compound, functional, remark, formation energy [eV/atom]
amorphous Se0.58As0.24Te0.18, ML-r2SCAN+D3, a learned potential made the glass, 0.03